Surrogate-model predictions for possibly hypothetical materials:

With ML-r²SCAN, we obtain for Ba₂Cu₄In₃Ge (space group P-4m2, #115) a cohesive energy of 3.30 eV/atom.

Calculations on La₃MoO₆ (space group C2/m, #12) with ML-r²SCAN yield a cohesive energy of 6.66 eV/atom.

With ML-r²SCAN, we obtain for Ba₃Ca₄Sn₄ (space group Immm, #71) a cohesive energy of 3.26 eV/atom.

With ML-r²SCAN, we obtain for Ru₅ZnSn₄ (space group P4/mmm, #123) a cohesive energy of 4.69 eV/atom.

With ML-r²SCAN, we obtain for YRu₂CP (space group Cmcm, #63) a cohesive energy of 6.30 eV/atom.

Calculations on antimony oxysulfide (space group P-1, #2) with ML-r2SCAN+rVV10 yield a cohesive energy of 3.67 eV/atom.

With ML-r²SCAN, we obtain for Sc₃Zn₅Pd₂Au (space group Aem2, #39) a cohesive energy of 3.41 eV/atom.

Calculations on SiV₄O₁₂ (space group Pbcn, #60) with ML-r²SCAN yield a cohesive energy of 5.85 eV/atom.